A fitted model's guesses for materials that may not exist (not calculations):

Within ML-r2SCAN+rVV10 shifted to the HSE06 gap, PbSb6S10 (space group R-3m) is found to have a refractive index along the c axis at 589 nm of 4.56.
orthorhombic LiZn(CO3)(OH) (space group Pmn2_1) was studied in ML-r2SCAN shifted to the HSE06 gap, where its refractive index along the c axis at 589 nm equals 1.59.
Cs2RbBiO5 (space group Immm) was studied in ML-r2SCAN shifted to the HSE06 gap, where its refractive index along the c axis at 589 nm equals 1.90.
Within ML-r2SCAN shifted to the HSE06 gap, monoclinic Al5As3Se3 (space group P2_1) is found to have a refractive index along the c axis at 589 nm of 2.78.
Within ML-r2SCAN shifted to the HSE06 gap, orthorhombic NbSrO3Cl (space group Pnma) is found to have a refractive index along the c axis at 589 nm of 2.00.
trigonal RuCdF6 (space group P-31c) was studied in ML-r2SCAN shifted to the HSE06 gap, where its refractive index along the c axis at 589 nm equals 1.70.
Within ML-r2SCAN+U shifted to the HSE06 gap, monoclinic AsO2 (space group C2/c) is found to have a refractive index along the c axis at 589 nm of 1.96.
trigonal Sr2O2H2ICl (space group P3m1) was studied in ML-r2SCAN shifted to the HSE06 gap, where its refractive index along the c axis at 589 nm equals 1.77.
Within ML-r2SCAN shifted to the HSE06 gap, Ca2ZnMnO5 (space group Ima2) is found to have a refractive index along the c axis at 589 nm of 2.25.
Within ML-r2SCAN+rVV10 shifted to the HSE06 gap, orthorhombic K5GeP3 (space group Pnma) is found to have a refractive index along the c axis at 589 nm of 3.02.
tetragonal In2RbCsCl8 (space group I-4) was studied in ML-r2SCAN+rVV10 shifted to the HSE06 gap, where its refractive index along the c axis at 589 nm equals 1.68.
monoclinic LaSiF7 (space group P2_1/c) was studied in ML-r2SCAN+U shifted to the HSE06 gap, where its refractive index along the c axis at 589 nm equals 1.43.
Within ML-r2SCAN shifted to the HSE06 gap, tetragonal Mo2CuYMg4O12 (space group P4/mmm) is found to have a refractive index along the c axis at 589 nm of 2.54.
Within ML-r2SCAN shifted to the HSE06 gap, RbLiPF6 (space group P-31c) is found to have a refractive index along the c axis at 589 nm of 1.36.
Within ML-r2SCAN+rVV10 shifted to the HSE06 gap, orthorhombic Ga5P3Te2S (space group Pmm2) is found to have a refractive index along the c axis at 589 nm of 3.35.
Within ML-r2SCAN+rVV10 shifted to the HSE06 gap, orthorhombic Zn3Tl2Am2Ge2Br2Cl4 (space group Pmm2) is found to have a refractive index along the c axis at 589 nm of 2.85.